These calculated values have been blurred a little, so none is exact

formula  space group  case  functional  E$_{mig}$ along [0 1 0] [eV]
θ-Al$_{2}$O$_{3}$  C2/m  Fe interstitial migration, +3 charge state, unpaired electrons: 5  approximate DFT (r2SCAN)  0.47